the rhodium ditelluride–ML molybdenum disulfide interface was studied in ML-r²SCAN+rVV10 with HSE06 band edges (remark: this method failed a lab check), where its electron barrier equals 0.81 eV.

Within ML-r²SCAN+rVV10, CaMg₂Sb₂(0001)/AlGaAs₂(100) [zincblende (110)] (remark: this method failed a lab check) is found to have a work of separation of 0.76 J/m².

Within ML-DFT-r2SCAN, the (110) facet of CoSbO₃ [C2/m] (from the bulk band edges) is found to have an ionization potential of 5.70 eV.

Within ML-DFT-r2SCAN, the (001) facet of chiolite (Al₃Na₅F₁₄) (from the bulk band edges) is found to have an ionization potential of 7.48 eV.